Machine-learning estimates, not calculations

monoclinic HfO2 in P21/c, Be on Hf's site next to Sn on Hf's site; surrogate hybrid DFT (HSE06) (remark: shallow levels aren't counted); E(2+/+) - E_VBM: 0.24 eV